Values estimated by a neural network for known or invented materials (not calculations)

Calculations on Sr₄VSbO₉ (P2₁/m, #11) with ML-r2SCAN+U yield a predicted bandgap of 2.92 eV. Calculations on the cubic CaTe(100)/matlockite-type PbBrF(001) heterojunction, coincidence cell 2 with ML-r2SCAN+rVV10 with HSE06 band edges yield a valence band offset ΔEv (positive if lower in PbBrF) of 2.74 eV. With ML-r2SCAN with HSE06 band edges, we obtain for Mg₂Cu on GaN(0001) (remark: this method failed a lab check) a Schottky barrier to the conduction band of 1.09 eV. Calculations on Ta₃GeN (Cmcm, #63) with ML-r2SCAN yield an elastic shear modulus of 100 GPa. With ML-r2SCAN+rVV10 with HSE06 band edges, we obtain for the pyrochlore La₂Zr₂O₇(110)/c-BN(111)A heterojunction, coincidence cell 4 a valence band offset ΔEv (positive if lower in BN) of -1.51 eV. With ML-r2SCAN with HSE06's shift, we obtain for Zr₁₇.₃Hf₁₄.₆La₇.₅O₃₂.₂N₂₈.₅ glass (remark: a learned potential made the glass; this method failed a lab check) a predicted Eg (Tauc) of 3.13 eV. With ML-r2SCAN, quasi-harmonic to first order, we obtain for ScVCoTe₆ (Pmma, #51) a mean linear thermal expansion coefficient at room temperature from r2SCAN of 15.2 ×10⁻⁶ K⁻¹. Calculations on LaY₂GaC (P4/mmm, #123) with ML-r2SCAN yield an enthalpy of formation of -0.50 eV/atom. With ML-HSE06, we obtain for Al₂₁.₂Si₁₄.₂Ta₃.₁O₄₈.₆N₁₂.₉ glass (remark: a learned potential made the glass) a predicted bandgap with tail states of 4.26 eV. With an ML model of a dielectric-dependent hybrid + SOC, we obtain for the junction between K₀.₅Ag₀.₅NbO₃ and PbTiO₃ (substrate: BiAlO₃(001)) (remark: this method failed a lab check) a conduction band offset ΔEc (positive if lower in K₀.₅Ag₀.₅NbO₃) of 0.54 eV. With ML-HSE06 on a learned potential's paths, we obtain for K vacancy hopping in KOsOBr₄ (C2/m, #12) (ion charge: 2, path: the easiest) an E_mig of 0.65 eV. With ML-r2SCAN+U, we obtain for Rb₂CaNiF₆ (Fm3̄m, #225) a me* of 17.4 m_0. Calculations on a Li atom occupying a Be lattice site in ordered BeSe₀.₇₅S₀.₂₅ (P4̄3m, #215) with an ML model of the study of a defect (r2SCAN, against HSE06's band edges, with one trapped carrier's self-interaction removed) (remark: further charges may be stable) yield an E_f(defect) at EF = (EV + EC)/2 for the most favorable chemical potentials of 0.15 eV. Calculations on Sr₃Ti₂TaO₉ (P3̄m1, #164) with ML-HSE06 yield a predicted bandgap of 0.00 eV. Calculations on Er₂AgAl (P4/mmm, #123) with ML-r2SCAN yield an elastic shear modulus of 36.8 GPa. With ML-r2SCAN+rVV10, we obtain for an orthorhombic Na₂PtO₂(010)/hexagonal MoSe₂(0001) stack (remark: this method failed a lab check) a work of separation of 0.45 J/m². Calculations on a (113) slab of TiSnSi (P4/nmm, #129) with ML-RPBE yield a RPBE adsorption energy of O of -1.22 eV. Calculations on a (001) slab of Y₄TiSb₅ (Pmma, #51) with ML-r2SCAN+rVV10 yield a work function of 4.26 eV. Calculations on Hf and Rh on each other's sites in ScRhHfGa2 (I-4m2) (charge: 0) with ML-r2SCAN yield a close anti-site pair energy of 1.25 eV. With ML-r2SCAN, we obtain for the (2-1-13) surface of CdGa25P25S (R3) a valence band maximum below the vacuum level of 5.58 eV. With ML-r2SCAN+rVV10 with HSE06 band edges, we obtain for 1L-Bi₂Te₃/PtTe₂ (remark: this method failed a lab check) a Schottky barrier to the conduction band of -0.56 eV. With ML-r2SCAN+rVV10, we obtain for MoSiTe in bilayer form (remark: this method failed a lab check) a work of separation of 0.380 J/m². With ML-r2SCAN+rVV10, we obtain for the HfC(001)–Ir(111) interface (remark: this method failed a lab check) a work of separation of 3.53 J/m². With ML-r2SCAN, we obtain for MgTh(BO₃)₂ (R3̄, #148) a static dielectric constant of 14.0. Calculations on AgAu4Zn5 (P4/mmm) with ML-r2SCAN yield an elastic shear modulus of 22.6 GPa. Calculations on the (100) surface of Ca6Ni23 (Fm-3m) with ML-RPBE yield a RPBE adsorption energy of H of -0.66 eV. Calculations on aluminum-arsenic-antimony-tellurium-sulfur glass (12 at.% Al, 28 at.% As, 15 at.% Sb, 36 at.% Te and 9 at.% S) with ML-r2SCAN+D3 (remark: a learned potential made the glass) yield a predicted E_gap (excl. tail states) of 1.24 eV. With ML-DD-RSH-CAM, we obtain for a Sr atom occupying a K lattice site in K₂Te (Fm3̄m, #225) (remark: further charges may be stable) a (0/+) thermodynamic transition level above the valence band edge of 4.04 eV. With ML-r2SCAN with HSE06's shift, we obtain for amorphous As23Ge5Se53Te19 (remark: a learned potential made the glass; this method failed a lab check) a predicted Eg (Tauc) of 1.22 eV. With ML-r2SCAN+rVV10 with HSE06 band edges, we obtain for the BaO-terminated BaSnO₃(001)–Al(001) interface a Schottky barrier to the conduction band of -0.70 eV. With ML-DD-r2SCANH with spin-orbit coupling, we obtain for TbAsO4 (I41/amd) (remark: 4f levels left out) a predicted bandgap of 7.78 eV. With ML-r2SCAN, we obtain for Zr₂IrPd₉ (P4/mmm, #123) a plasma frequency ωp of 3.13 eV.